Predictions of a model fitted to DFT for possibly hypothetical materials

ML-r2SCAN+rVV10 with HSE06 band edges run on interface between Co(0001) and quartz-structured SiO2(0001) finished: φ_Bn = 2.9 eV
ML-r2SCAN+rVV10 with HSE06 band edges run on Sb(0001) on Ta2O5(111) (B-type pentoxide structure) finished: φ_Bn = 1.3 eV
ML-r2SCAN+rVV10 with HSE06 band edges run on interface between NiAl(110) and Nb2O5(111) finished: φ_Bn = 0.4 eV
ML-r2SCAN+rVV10 with HSE06 band edges run on interface between Co(0001) and TiO2-terminated BaTiO3(001) finished: φ_Bn = 0.1 eV
ML-r2SCAN+rVV10 with HSE06 band edges run on interface between Ti(0001) and CaO(110) finished: φ_Bn = 1.1 eV
ML-r2SCAN+rVV10 with HSE06 band edges run on Ir(001) on LaAlO3(10−14) (rhombohedral perovskite structure) finished: φ_Bn = 2.2 eV
ML-r2SCAN+rVV10 with HSE06 band edges run on interface between Al(111) and CaWO4(112) finished: φ_Bn = 0.8 eV
ML-r2SCAN+rVV10 with HSE06 band edges run on CoAl(110) on Pb-ended PbTiO3(100) (tetragonal perovskite structure) finished: φ_Bn = 1.1 eV
ML-r2SCAN+rVV10 with HSE06 band edges run on interface between Al3Sc(111) and Nb2O5(111) finished: φ_Bn = 0.3 eV
ML-r2SCAN+rVV10 with HSE06 band edges run on CuPd(110) on Hf-ended SrHfO3(101) (orthorhombic perovskite structure) finished: φ_Bn = 3.1 eV
ML-r2SCAN+rVV10 with HSE06 band edges run on interface between Zr(0001) and SnO(001) finished: φ_Bn = -0.2 eV
ML-r2SCAN+rVV10 with HSE06 band edges run on interface between V(110) and bixbyite-structured In2O3(110) finished: φ_Bn = -0.6 eV
ML-r2SCAN+rVV10 with HSE06 band edges run on interface between CuPd(110) and La2SiO5(−101) finished: φ_Bn = 3.2 eV
ML-r2SCAN+rVV10 with HSE06 band edges run on interface between Sn(100) and ScPO4(100) finished: φ_Bn = 2.0 eV
ML-r2SCAN+rVV10 with HSE06 band edges run on interface between Cu3Au(111) and NaF(110) finished: φ_Bn = 3.7 eV
ML-r2SCAN+rVV10 with HSE06 band edges run on interface between Cu(111) and PbF2(111) finished: φ_Bn = 2.3 eV